Estimated by a model fitted to DFT

We ran surrogate r2SCAN+rVV10 on a film of B2 HoMg(100) on tetragonal Nb5Ge3(110) and found that its work of separation is 3.17 J/m².

We ran surrogate r2SCAN+rVV10 on a film of antifluorite Ir2P(110) on CsCl-type LiTl(100) and found that its work of separation is 2.45 J/m².

We ran surrogate r2SCAN+rVV10 on a film of cubic CoSi2(110) on perovskite Ti3AlC(100) and found that its work of separation is 3.65 J/m².

When a film of ε-GaSe(0001) on trigonal BaMg2As2(0001) is calculated with surrogate r2SCAN+rVV10, the work of separation is 0.33 J/m².

We ran surrogate r2SCAN+rVV10 on Cmcm YSi(010) on Cmc21 Ag5SbS4(010) (remark: this method failed a lab check: work of separation) and found that its work of separation is 2.07 J/m².

When R-3m TlBiS2(0001) on P63/mmc WS2(0001) is calculated with surrogate r2SCAN+rVV10, the work of separation is 0.23 J/m².

We ran surrogate r2SCAN+rVV10 on a film of pyrite-type PdSb2(100) on tetragonal InGaSb2(001) [zincblende (100)] (remark: this method failed a lab check: work of separation) and found that its work of separation is 0.99 J/m².

When Rh(111) in contact with B-ended Mo2B(001) is calculated with surrogate r2SCAN+rVV10 (remark: this method has passed no lab check, and failed one on pairs that react), the work of separation is 5 J/m².

When I41md NbAs(001) on Cmcm Hf3AlN(021) is calculated with surrogate r2SCAN+rVV10, the work of separation is 4.35 J/m².

We ran surrogate r2SCAN+rVV10 on a film of orthorhombic NiGe(101) on AlB2-type YSi2(10-11) and found that its work of separation is 2.38 J/m².

When a film of tetragonal AgAlSe2(101) on cubic SrS(100) is calculated with surrogate r2SCAN+rVV10, the work of separation is 0.58 J/m².

When a film of orthorhombic MoO3(100) on cubic GaN(110) is calculated with surrogate r2SCAN+rVV10, the work of separation is 0.44 J/m².

When a film of C15 MgCu2(100) on hexagonal Cd(10-11) is calculated with surrogate r2SCAN+rVV10, the work of separation is 2.21 J/m².

We ran surrogate r2SCAN+rVV10 on a film of orthorhombic ZrPtGe(001) on cubic PbTe(100) (remark: this method failed a lab check: work of separation) and found that its work of separation is 1.35 J/m².

When Fe(110) in contact with NbSi2(0001) is calculated with surrogate r2SCAN+rVV10 (remark: this method has passed no lab check, and failed one on pairs that react), the work of separation is 4.5 J/m².

We ran surrogate r2SCAN+rVV10 on a film of tetragonal Zr5Te4(110) on cubic Na2S(110) (remark: this method failed a lab check: work of separation) and found that its work of separation is 0.58 J/m².